Estimates for ideal, clean interfaces

| Compound | Functional | Remark | Work of separation [J/m^2] |
|---|---|---|---|
| TaC(100) (Fm-3m) grown on In6WO12(12-3-1) (R-3) | ML-r2SCAN+rVV10 | this method failed a lab check: work of separation | 1.84 |
| Pm-3m MgAu(100) on Pm-3m NiAl(110) | ML-r2SCAN+rVV10 | - | 2.45 |
| P63/mmc NbSe2(0001) on Fm-3m CdF2(111) | ML-r2SCAN+rVV10 | this method failed a lab check: work of separation | 0.28 |
| BaMoO3(111) (Pm-3m) grown on NbSi2(0001) (P6222) | ML-r2SCAN+rVV10 | - | 3.44 |
| Nb2Se3(10-1) (P21/m) grown on LaSn3(100) (Pm-3m) | ML-r2SCAN+rVV10 | - | 1.19 |
| Cr2AlC(0001) (P63/mmc) grown on LaFeO3(110) (Pnma) | ML-r2SCAN+rVV10 | this method failed a lab check: work of separation | 2.1 |
| BaGeO3(001) (P212121) grown on Al4CO4(010) (Cmc21) | ML-r2SCAN+rVV10 | - | 0.97 |
| Ti2C(110) (Fd-3m) grown on Au(110) (Fm-3m) | ML-r2SCAN+rVV10 | - | 4.43 |
| NdSb(100) (Fm-3m) grown on SrTe(100) (Fm-3m) | ML-r2SCAN+rVV10 | this method failed a lab check: work of separation | 0.89 |
| BaPd(010) (Cmcm) grown on CaSc2O4(001) (Pnma) | ML-r2SCAN+rVV10 | this method failed a lab check: work of separation | 0.95 |
| Immm Rb2PtS2(001) on Cc Cu2GeS3(010) | ML-r2SCAN+rVV10 | - | 0.44 |
| Pd2B(101) (Pnnm) grown on TiH2(101) (I4/mmm) | ML-r2SCAN+rVV10 | - | 2.37 |
| HoHg(110) (Pm-3m) grown on CdF2(110) (Fm-3m) | ML-r2SCAN+rVV10 | this method failed a lab check: work of separation | 2.74 |
| P63/mcm Hf5Ge3(10-10) on Pm-3m Ba3SnO(110) | ML-r2SCAN+rVV10 | - | 1.51 |
| BaSrTi2O6(110) (I4mm) [perovskite (100)] grown on La3TaO7(100) (Cmcm) | ML-r2SCAN+rVV10 | - | 1.68 |
| Rh(111) in contact with VN(110) | ML-r2SCAN+rVV10 | this method has passed no lab check, and failed one on pairs that react | 4.14 |
| P63/mmc BaAgSb(0001) on P3121 AlPO4(0001) | ML-r2SCAN+rVV10 | - | 1.59 |
| Mo2B(211) (I4/mcm) grown on V(100) (Im-3m) | ML-r2SCAN+rVV10 | - | 4.95 |
| Pm-3m NdB6(111) on P63/mmc V2AlC(0001) | ML-r2SCAN+rVV10 | - | 3.98 |
| MoC(11-20) (P-6m2) grown on Ag2BaS2(0001) (P-3m1) | ML-r2SCAN+rVV10 | this method failed a lab check: work of separation | 1.63 |
| GaAs(100) (F-43m) grown on TlCl(100) (Pm-3m) | ML-r2SCAN+rVV10 | - | 0.35 |
| MoP(0001) (P-6m2) grown on Pt3Si(110) (C2/m) | ML-r2SCAN+rVV10 | - | 4.98 |
| NiSb2(010) (Pnnm) grown on Al(111) (Fm-3m) | ML-r2SCAN+rVV10 | - | 1.15 |
| NdSe(100) (Fm-3m) grown on GeO2(100) (P42/mnm) | ML-r2SCAN+rVV10 | this method failed a lab check: work of separation | 1.67 |